Properties predicted by machine learning (not first-principles results).

Q: What does ML-r2SCAN with HSE06 band edges give for an oxygen interstitial (O<sub>i</sub>) in scandium chromite in No. 161 (remark: further charges may be stable)?
A: The trap level E<sub>t</sub> − E<sub>v</sub> (+/0) is 0.8 eV.

Task: estimate the ML-DFT-HSE06 result for the AgZn<sub>2</sub>Cl<sub>5</sub> (010) surface in No. 63 (from the bulk band edges).
Answer: E<sub>vac</sub> − E<sub>VBM</sub> 7.8 eV

Task: estimate the ML-DFT-r2SCAN result for S and Zn on each other's sites in ZnS in P63mc (charge: 0).
Answer: total energy change on exchanging the positions of two nearby atoms 7.5 eV

Q: What does ML-r2SCAN+rVV10 with HSE06 band edges give for ML hafnium diselenide/niobium disulfide (remark: this method failed a lab check)?
A: The n-type Schottky barrier height is 1.2 eV.

Task: estimate the ML-r2SCAN+rVV10 result for the interchange of one O atom and one Hf atom in hafnia in No. 160 (charge: 0).
Answer: total energy change on exchanging the positions of two nearby atoms 11.0 eV

Task: estimate the ML-DFT-r2SCAN result for the Cd<sub>5</sub>V<sub>3</sub>O<sub>12</sub> (001) surface in No. 62.
Answer: WF 4.4 eV

Task: estimate the ML-r2SCAN+U result for V3(PO4)4 in P1.
Answer: hole mass 18 mₑ

Task: estimate the ML-r2SCAN+rVV10 and HSE06 result for Hg<sub>2</sub>Sb<sub>4</sub>Cl<sub>9</sub>F<sub>12</sub> in No. 2.
Answer: static dielectric constant κ 7

Task: estimate the ML-DFT-r2SCAN result for Mg<sub>2</sub>Sc<sub>7</sub>TaO<sub>15</sub> in No. 15.
Answer: static dielectric constant κ 17

Q: What does ML-r2SCAN+rVV10 give for amorphous Si69Y11B11Bi9 oxide (remark: a learned potential made the glass)?
A: The ρ is 3.1 g cm⁻³.

Task: estimate the ML-RPBE result for the (10-11) surface of ScCuSb in P-6m2.
Answer: N adsorption energy (RPBE) -0.9 eV

Task: estimate the ML-DFT-r2SCAN result for Na<sub>3</sub>TeCl<sub>3</sub>F<sub>3</sub> in No. 58.
Answer: E<sub>f</sub> -2.1 eV per atom

Q: What does ML-r2SCAN+rVV10 give for La<sub>2</sub>O<sub>3</sub>-MgO glass (31.9 mol% MgO, balance La<sub>2</sub>O<sub>3</sub>) (remark: a learned potential made the glass)?
A: The ρ is 5.9 g cm⁻³.

Q: What does ML-DFT-r2SCAN give for Li8As2Po in Immm?
A: The bulk modulus K is 33 GPa.

Task: estimate the ML-r2SCAN+rVV10 result for Hf<sub>0.85</sub>Lu<sub>0.15</sub>O<sub>1.4</sub>N<sub>0.35</sub> glass (remark: a learned potential made the glass).
Answer: energy of formation ΔE<sub>f</sub> -3.3 eV per atom

Q: What does ML-DFT-r2SCAN give for Li3Y5Zr13N21 in P321?
A: The bulk modulus K is 202 GPa.

Task: estimate the ML-r2SCAN+rVV10 with HSE06 band edges result for the cubic rubidium manganese fluoride (110)/hexagonal sodium antimonide (0001) interface.
Answer: valence-band offset (RbMnF<sub>3</sub> minus Na<sub>3</sub>Sb) -3.4 eV

Q: What does ML-r2SCAN+rVV10 give for Ge7Se3 in Amm2?
A: The shear modulus of elasticity is 28 GPa.

Task: estimate the ML-HSE06 with spin–orbit coupling result for the gallium antimonide/In<sub>0.5</sub>Al<sub>0.4375</sub>Ga<sub>0.0625</sub>As heterojunction grown on InP(001) (remark: this method failed a lab check).
Answer: conduction-band offset (In<sub>0.5</sub>Al<sub>0.4375</sub>Ga<sub>0.0625</sub>As minus GaSb) -0.5 eV

Task: estimate the ML-r2SCAN+rVV10 result for Hg2As3Cl in C2/c.
Answer: hole mass 0.7 mₑ

Task: estimate the ML-DFT-r2SCAN result for Mg<sub>4</sub>Ag<sub>25</sub>Sn<sub>6</sub> in No. 12.
Answer: ω<sub>p</sub> 4.9 eV

Q: What does ML-r2SCAN and r2SCAN+rVV10 give for GaSe2 in P-1?
A: The electronic contribution to the dielectric constant is 7.0.

Task: estimate the ML-r2SCAN and r2SCAN+rVV10 result for Ba<sub>2</sub>CdAs<sub>2</sub> in No. 59.
Answer: static dielectric constant κ 20

Q: What does ML-r2SCAN+rVV10 give for YAsO<sub>3</sub> in No. 2 (remark: without LO-TO splitting)?
A: The highest-frequency Γ mode without LO–TO splitting is 792 cm-1.